Estimated by a model fitted to DFT

Ti6O(10-10)/Sr2Ge(100) interface by estimated r²SCAN+rVV10 (remark: this method failed a lab check: work of separation) => ideal work of separation 1.8 J/m^2